Estimates from a network trained on simulations for materials that may not exist (not simulated directly).

## Zr2ErPt [P4/mmm]
ML-r²SCAN results
absorption of a small sphere in water (700 to 1350 nm): 4.3 μm²/μm³

## Ho4CuIr2Ga [R-3m]
ML-r²SCAN results
volume: 20 Å³/atom

## Cu2PS5 [P1]
ML-r2SCAN+rVV10 results
elastic constant (C33): 56 GPa

## NbAl10Ga19Ag4 [R-3m]
ML-r²SCAN results
states at the Fermi level: 0.34 per eV per atom

## TiMn2Rh9 [C2/m]
ML-r²SCAN results
states at the Fermi level: 0.9 per eV per atom

## Rh6Nb4O7 [P4/mmm]
ML-PBEsol results
magnetic moment: 0.00 μB/atom

## amorphous S-Si-Ge (26 at.% Si and 18 at.% Ge, balance S)
ML-r2SCAN+rVV10 results
remark: a learned potential made the glass
mean coordination: 3

## Pr3BCI3 [P2_1/m]
ML-r²SCAN results
absorption of a small sphere in water (400 to 700 nm): 13 μm²/μm³

## K2Cu2NpTe4 [C2/m]
ML-r2SCAN+rVV10 results
highest plasma frequency: 2.3 eV

## La4Mg3Ni [P4/mmm]
ML-r²SCAN results
resistivity times mean free path along worst axis: 28 ×10⁻¹⁶ Ω m²

## Hg2Ni2OF6 [Fd-3m]
ML-r2SCAN+U results
mean phonon frequency: 253 cm-1

## cubic PbTiO3 (100) on a tetragonal CuGaSe2 (110) substrate
ML-r2SCAN+rVV10 with HSE06 band edges results
conduction offset (film less substrate): -0.2 eV

## Zn3GeFe8O16 [P-4m2]
ML-r2SCAN+U shifted to the HSE06 gap results
birefringence at 589 nm: 0.06

## Sc2Rh3As3 [Immm]
ML-r²SCAN results
cohesive energy: 5.0 eV/atom

## Mg4PdSn3 [Pmm2]
ML-r²SCAN results
Debye temperature: 202 K

## Ba4Ti2Cu3Sn8Rh4 [Amm2]
ML-r²SCAN results
reflectance (633 nm): 51 %

## MgPt2Co2 [I4/mmm]
ML-r²SCAN results
reflectance (550 nm): 62 %

## Ti2Ni2Pt [P4/mbm]
ML-r²SCAN results
resistivity times mean free path: 15 ×10⁻¹⁶ Ω m²

## Zn4FeO5 [P-1]
ML-r2SCAN+U shifted to the HSE06 gap results
predicted onset above band gap: 1.07 eV

## ZrNiCuIn [F-43m]
ML-r²SCAN results
interband ε2 (0.75 eV): 30

## Ba2LaRuO6 [C2/m], neutral O vacancy
ML-r²SCAN results
change of the net moment by a vacancy: 1.42 μB

## Ba2PdH2Te10O34 [P-1]
ML-HSE06 results
predicted band gap with spin-orbit coupling: 2.9 eV

## In3SeTe [P21/m]
ML-r2SCAN+rVV10 results
interband ε2 (2 eV): 17

## NaPrSnSe3 [P3m1]
ML-r2SCAN+rVV10 results
Debye temperature of the mean phonon frequency: 219 K